Estimates, from a fitted model

# ML-estimated transverse sound velocity [km/s]; ML-estimated average atomic volume [Å³]
Ni4Ga3: 2.7 12.5
CaNi<sub>2</sub>Sb<sub>2</sub>: 2.1 19.7
LaMg<sub>2</sub>Ge<sub>2</sub>: 2.9 23
Ca<sub>0.25</sub>Yb<sub>0.75</sub>: 1.3 41
Nd<sub>6</sub>FeSb<sub>2</sub>: 2.0 29
Ca2Sn2Pt: 2.2 25
Er<sub>6</sub>H<sub>7</sub>O<sub>6</sub>Cl<sub>13</sub>: 2.0 17.5
EuTi3AsBr: 2.5 21
Eu<sub>2</sub>Ga<sub>3</sub>Ni: 2.0 21
Rh0.92Ir0.08: 3.5 13.8
K<sub>8</sub>Zn<sub>15.65</sub>Ag<sub>2.35</sub>O<sub>28</sub>: 2.5 14.5
CsBiSeN: 1.4 30
orthorhombic Nb<sub>8</sub>B<sub>11</sub> (space group Imm2): 5.3 10.4
CoZnPO: 3.3 12.6
Mg3Sc2Si3O12: 4.9 10.4
Mg<sub>3</sub>Si<sub>2</sub>SnN<sub>6</sub>: 4.8 11.6
SrCd<sub>4</sub>Si<sub>2</sub>SnO<sub>11</sub>: 2.7 13.1
YFeSb: 2.5 21
monoclinic As<sub>3</sub>Cd<sub>2</sub>Ge<sub>2</sub>P (space group C2): 2.4 24
TaCdI<sub>7</sub>: 1.1 38
Cd3Cu9Nd2P7: 2.5 16.3
Zr<sub>2</sub>Ta: 1.5 21
ZnTiNi<sub>2</sub>N<sub>2</sub>: 3.6 10.5
YbNi<sub>3</sub>N: 2.7 11.8
TiB1.82Ni0.15: 6.6 8.9
K<sub>8</sub>Zn<sub>16.21</sub>Cu<sub>1.79</sub>Sb<sub>28</sub>: 1.9 28